compound & theory & unrelaxed work of separation W_sep [J m-2] \\
\hline
single-layer indium monoselenide supported on silver(110) & ML-r2SCAN+rVV10 & 0.62 \\
single-layer zirconium trisulfide supported on palladium(111) & ML-r2SCAN+rVV10 & 1.81 \\
monolayer BiOCl on In(101) & ML-r2SCAN+rVV10 & 0.29 \\
monolayer PtSe2 on CuZn(110) & ML-r2SCAN+rVV10 & 0.92 \\
monolayer WSi2N4 on In(001) & ML-r2SCAN+rVV10 & 0.31 \\
monolayer PdS2 on Sc(0001) & ML-r2SCAN+rVV10 & 6.79 \\
single-layer h-BN supported on ruthenium(100) & ML-r2SCAN+rVV10 & 0.74 \\
single-layer titanium trisulfide supported on iridium(111) & ML-r2SCAN+rVV10 & 2.11 \\
single-layer tin selenide supported on aluminum(110) & ML-r2SCAN+rVV10 & 1.04 \\
single-layer germanium selenide supported on silver(111) & ML-r2SCAN+rVV10 & 0.88 \\
single-layer antimonene supported on magnesium(10-10) & ML-r2SCAN+rVV10 & 0.63 \\
single-layer arsenene supported on vanadium ditelluride & ML-r2SCAN+rVV10 & 0.26 \\
single-layer lead iodide supported on cobalt(0001) & ML-r2SCAN+rVV10 & 0.59 \\
monolayer ZrNCl on HfSiS & ML-r2SCAN+rVV10 & 0.24 \\
monolayer h-BN on V(110) & ML-r2SCAN+rVV10 & 1.57 \\
monolayer BiOCl on WSi2(110) & ML-r2SCAN+rVV10 & 0.50 \\
monolayer ZrSe2 on Re(10-10) & ML-r2SCAN+rVV10 & 1.93 \\
single-layer zirconium diselenide supported on HfSiS & ML-r2SCAN+rVV10 & 0.27 \\
single-layer WSi2N4 supported on tantalum carbide (100) & ML-r2SCAN+rVV10 & 0.44 \\
single-layer gallium selenide supported on titanium nitride (110) & ML-r2SCAN+rVV10 & 1.57 \\
single-layer antimony telluride supported on zirconium silicon telluride & ML-r2SCAN+rVV10 & 0.28 \\
single-layer arsenene supported on scandium(0001) & ML-r2SCAN+rVV10 & 4.70 \\
single-layer zirconium diselenide supported on thallium(0001) & ML-r2SCAN+rVV10 & 0.62 \\
monolayer PdSe2 on Pb(100) & ML-r2SCAN+rVV10 & 0.48 \\
single-layer tin disulfide supported on tin(101) & ML-r2SCAN+rVV10 & 0.53 \\
single-layer bismuth oxybromide supported on zirconium silicon selenide & ML-r2SCAN+rVV10 & 0.22 \\
monolayer WSSe (S side down) on HfN(100) & ML-r2SCAN+rVV10 & 1.42 \\
single-layer tin selenide supported on aluminum(111) & ML-r2SCAN+rVV10 & 0.61 \\
single-layer palladium diselenide supported on nickel disilicide (111) & ML-r2SCAN+rVV10 & 1.84 \\
single-layer zirconium nitride chloride supported on rhenium(0001) & ML-r2SCAN+rVV10 & 0.45 \\
single-layer hafnium diselenide supported on AuIn2(111) & ML-r2SCAN+rVV10 & 0.48 \\
single-layer hafnium diselenide supported on tantalum(110) & ML-r2SCAN+rVV10 & 1.86 \\